Machine-learning estimates, not calculations

We ran ML-predicted r2SCAN+rVV10 on Fd-3m C(100) on Fd-3m MgAl2O4(100) and found that its ideal work of separation (W_sep) is 2.42 J/m².
When I-4 ZnAl2Te4(100) on I4/mmm K2UO4(001) is calculated with ML-predicted r2SCAN+rVV10, the ideal work of separation (W_sep) is 0.22 J/m².
When a film of HoTe(100) [Fm-3m] on Ru2B3(10-11) [P63/mmc] is calculated with ML-predicted r2SCAN+rVV10, the ideal work of separation (W_sep) is 2.29 J/m².
When F-43m LiAlGe(110) on F-43m AlSb(100) is calculated with ML-predicted r2SCAN+rVV10, the ideal work of separation (W_sep) is 0.99 J/m².
We ran ML-predicted r2SCAN+rVV10 on a film of Ru(10-11) [P63/mmc] on TiPtGe(110) [F-43m] (remark: this method failed a lab check: work of separation) and found that its ideal work of separation (W_sep) is 4.72 J/m².
When a film of WO3(001) [P4/nmm] on Rh2O3(100) [Pbcn] is calculated with ML-predicted r2SCAN+rVV10, the ideal work of separation (W_sep) is 1.06 J/m².
We ran ML-predicted r2SCAN+rVV10 on a film of LuPd(111) [Pm-3m] on Pt3Te4(0001) [R-3m] and found that its ideal work of separation (W_sep) is 1.71 J/m².
When a film of K2SnCl6(110) [Fm-3m] on HoN(100) [Fm-3m] is calculated with ML-predicted r2SCAN+rVV10, the ideal work of separation (W_sep) is 0.39 J/m².
When P63/mmc Ti2GaC(0001) on P6/mmm SrAg5(0001) is calculated with ML-predicted r2SCAN+rVV10, the ideal work of separation (W_sep) is 3.05 J/m².
When a film of YbSi2(10-11) [P6/mmm] on Si(110) [Fd-3m] is calculated with ML-predicted r2SCAN+rVV10 (remark: this method failed a lab check: work of separation), the ideal work of separation (W_sep) is 2.08 J/m².
When a film of TiW(111) [Fd-3m] [bcc (111)] on K2PtCl6(111) [Fm-3m] is calculated with ML-predicted r2SCAN+rVV10 (remark: this method failed a lab check: work of separation), the ideal work of separation (W_sep) is 1.91 J/m².
When a film of TiB2(0001) [P6/mmm] on Ti8C5(01-15) [R-3m] is calculated with ML-predicted r2SCAN+rVV10, the ideal work of separation (W_sep) is 4.51 J/m².
When Fm-3m Ag(110) on Cmcm ScGe(001) is calculated with ML-predicted r2SCAN+rVV10, the ideal work of separation (W_sep) is 1.65 J/m².
When a film of LaRh2(111) [Fd-3m] on MgSb2O6(101) [P42/mnm] is calculated with ML-predicted r2SCAN+rVV10 (remark: this method failed a lab check: work of separation), the ideal work of separation (W_sep) is 2.66 J/m².
When P42/mnm TaO2(110) on Pm-3m LaSn3(111) is calculated with ML-predicted r2SCAN+rVV10, the ideal work of separation (W_sep) is 1.2 J/m².
When a film of WSi2(001) [I4/mmm] on Ag(111) [Fm-3m] is calculated with ML-predicted r2SCAN+rVV10, the ideal work of separation (W_sep) is 2.25 J/m².
We ran ML-predicted r2SCAN+rVV10 on Pnma AlO2H(100) on Cmcm BaZnOS(010) and found that its ideal work of separation (W_sep) is 0.36 J/m².
We ran ML-predicted r2SCAN+rVV10 on a film of TaO2(101) [P42/mnm] on Pt2B(0001) [P63/mmc] and found that its ideal work of separation (W_sep) is 2.56 J/m².
We ran ML-predicted r2SCAN+rVV10 on P213 RuSi(100) on F-43m CdTe(110) and found that its ideal work of separation (W_sep) is 1.09 J/m².
When an Ir(001)/TiSi(210) (FeB structure) stack is calculated with ML-predicted r2SCAN+rVV10 (remark: this method has passed no lab check, and failed one on pairs that react), the separation work is 5.17 J/m².
We ran ML-predicted r2SCAN+rVV10 on a film of Ta2C(0001) [P-3m1] on TaC(100) [Fm-3m] and found that its ideal work of separation (W_sep) is 4.03 J/m².
When a film of Nb(110) [Im-3m] on ThNi2(10-10) [P6/mmm] is calculated with ML-predicted r2SCAN+rVV10, the ideal work of separation (W_sep) is 4.6 J/m².
We ran ML-predicted r2SCAN+rVV10 on a film of Pt(111) [Fm-3m] on LaNi2(111) [Fd-3m] and found that its ideal work of separation (W_sep) is 4.06 J/m².
We ran ML-predicted r2SCAN+rVV10 on a film of V3Sb(110) [Pm-3n] on Cu15Si4(110) [I-43d] and found that its ideal work of separation (W_sep) is 4.63 J/m².